Surrogate-model predictions:

Cr4Sn4PW3O24 [C2/c] by ML-r2SCAN+U and HSE06 -> static dielectric constant 17.8
CaCuIrO5 [P-1] by ML-r2SCAN+U and HSE06 -> static dielectric constant 21.3
MnGaFeF6 [C2/m] by ML-r2SCAN+U and HSE06 -> static dielectric constant 8.0
BiGaTeO6 [P-31c] by ML-DFT-r2SCAN -> static dielectric constant 25.4
RbLiTiSe3 [C2/c] by ML-r2SCAN+rVV10 and PBEsol -> static dielectric constant 17.2
Tl2ScAlSe4 [I-42m] by ML-DFT-r2SCAN -> static dielectric constant 25.7
Ba5Mg3O12F [P63/m] by ML-r2SCAN+U and HSE06 -> static dielectric constant 10.8
BaCu(SO4)2 [P-1] by ML-DFT-r2SCAN -> static dielectric constant 8.7
Be2Zn2TeS3 [C2] by ML-HSEsol -> static dielectric constant 8.3
Sr2Th2Al6SiO17 [P-1] by ML-r2SCANh -> static dielectric constant 11.2
Li4FeSbO6 [C2] by ML-r2SCAN+U and HSE06 -> static dielectric constant 16.6
Sc2GaN3 [P2/m] by ML-r2SCANh -> static dielectric constant 36.0
Lu2BeZnTe2Se3 [P-31c] by ML-r2SCANh -> static dielectric constant 11.6
B2O3 (boron trioxide) [R-3c] by ML-r2SCANh -> static dielectric constant 4.40
Ra3SrMg2Te2O12 [R3m] by ML-DFT-r2SCAN -> static dielectric constant 16.3
Ba2Si3O8 (dibarium trisilicate) [P4332] by ML-r2SCANh -> static dielectric constant 8.5